Surrogate-model predictions

crystal, method, remark, result
P6222 NbGe2(0001) on I4/mmm ZrH2(112), ML-r2SCAN+rVV10, -, work per unit area to separate the interface into two free surfaces 2.6 J/m^2
Re(0001) on BeO(11−20) (wurtzite structure), ML-r2SCAN+rVV10, this method failed a lab check: a work of adhesion's change between two substrates, reversible work per unit area to separate the interface into two free surfaces 1.1 J/m^2
P63/mmc Mg(0001) on P-3m1 MgBr2(0001), ML-r2SCAN+rVV10, this method failed a lab check: work of separation, work per unit area to separate the interface into two free surfaces 0.2 J/m^2
LaCd(100)/CuInS2(101) interface, ML-r2SCAN+rVV10, this method failed a lab check: work of separation, work per unit area to separate the interface into two free surfaces 2.5 J/m^2